Machine-learning estimates, not calculations

polar orthorhombic HfO2 in Pca2_1, manganese at an interstitial site adjacent to nitrogen incorporated on the oxygen sublattice (Mn_i–N_O) by estimated HSE06 -> binding energy (positive if they attract) (N_O(-1) + Mn_i(+1) → N_O–Mn_i(0)) 0.81 eV
theta-Al2O3 in C2/m, S on O's site next to a vacancy of O by ML-estimated HSE06 -> binding energy (positive if they attract) (S_O(0) + v_O(-1) → S_O–v_O(-1)) 0.34 eV
4H-SiC, sodium at an interstitial site adjacent to gallium incorporated on the silicon sublattice (Na_i–Ga_Si) by surrogate HSE06 -> binding energy (positive if they attract) (between neutral defects) 3.58 eV
diamond (C), tellurium at a substitutional site adjacent to silicon at a substitutional site (TeC–SiC) by ML-HSE06 -> binding energy (positive if they attract) (Si_C(0) + Te_C(+1) → Si_C–Te_C(+1)) -1.08 eV
wurtzite BeO in P63mc, Ge on Be's site next to O on Be's site by surrogate HSE06 -> binding energy (positive if they attract) (Ge_Be(-2) + O_Be(-3) → Ge_Be–O_Be(-5)) 1.22 eV
InGaZnO4 in P2/m, Ag on Ga's site next to B on Zn's site, an ordered alloy by surrogate HSE06 -> binding energy (positive if they attract) (between neutral defects) 2.98 eV
β-Ga2O3 in C2/m, Ga on O's site next to N on O's site by surrogate HSE06 -> binding energy (positive if they attract) (Ga_O(-1) + N_O(-1) → Ga_O–N_O(-2)) 0.23 eV
zinc-blende GaAs in F-43m, Al on Ga's site next to interstitial Na by estimated HSE06 -> binding energy (positive if they attract) (Fermi level at mid-gap) -0.02 eV
wurtzite ZnO in P6_3mc, carbon at an interstitial site adjacent to silicon incorporated on the oxygen sublattice (C_i–Si_O) by surrogate HSE06 -> binding energy (positive if they attract) (Si_O(0) + C_i(+1) → Si_O–C_i(+1)) 1.35 eV
HfZrO4 in Pc, C on O's site next to Sr on Zr's site, an ordered alloy by estimated HSE06 -> binding energy (positive if they attract) (C_O(-2) + Sr_Zr(-2) → C_O–Sr_Zr(-4)) -1.26 eV
cuprite (Cu2O), silicon incorporated on the copper sublattice adjacent to fluorine incorporated on the oxygen sublattice (SiCu–FO) by ML-predicted HSE06 -> binding energy (positive if they attract) (F_O(-1) + Si_Cu(+1) → F_O–Si_Cu(0)) 1.05 eV
wurtzite AlN in P6_3mc, sulfur incorporated on the nitrogen sublattice adjacent to silver incorporated on the aluminum sublattice (SN–AgAl) by ML-predicted HSE06 -> binding energy (positive if they attract) (Ag_Al(-1) + S_N(+1) → Ag_Al–S_N(0)) 1.17 eV
m-ZrO2, magnesium incorporated on the zirconium sublattice adjacent to copper incorporated on the zirconium sublattice (MgZr–CuZr) by ML-HSE06 -> binding energy (positive if they attract) (Cu_Zr(0) + Mg_Zr(+1) → Cu_Zr–Mg_Zr(+1)) 0.98 eV
bixbyite In2O3, fluorine at an interstitial site adjacent to phosphorus incorporated on the indium sublattice (F_i–P_In) by ML-HSE06 -> binding energy (positive if they attract) (between neutral defects) 2.62 eV
cubic InP in F-43m, zirconium incorporated on the indium sublattice adjacent to cadmium incorporated on the indium sublattice (ZrIn–CdIn) by ML-predicted HSE06 -> binding energy (positive if they attract) (Cd_In(-1) + Zr_In(+1) → Cd_In–Zr_In(0)) 0.32 eV
c-Si, lithium at a substitutional site adjacent to germanium at a substitutional site (LiSi–GeSi) by estimated HSE06 -> binding energy (positive if they attract) (Ge_Si(0) + Li_Si(-1) → Ge_Si–Li_Si(-1)) 0.26 eV